These calculated values have been blurred a little, so none is exact.

We consider a (10-14) grain boundary in Ru with Cl in hole 2, for which the approximate DFT (r2SCAN) segregation energy per point defect is -3.25 eV.
Method: approximate DFT (r2SCAN); property: energy of an interstitial in In0.5Ga0.5As away from the interface, relative to the main interface site; structure: interstitial Cl at the In0.5Ga0.5As/InP(001) interface (1.43×10¹⁴ cm⁻²) (remark: a nearly equal site gives another shift); value: about -0.18 eV.
Approximate hybrid DFT (HSE06) (-2/-3) thermodynamic transition level above the valence band edge for the Ag_Zn-Vac_Zn complex in wurtzite ZnO: 1.8 eV.
With approximate DFT (r2SCAN), the (-1/-2) thermodynamic transition level above the valence band edge for the Al_Si-Mg_Si complex in α-quartz SiO2 is 2.2 eV.
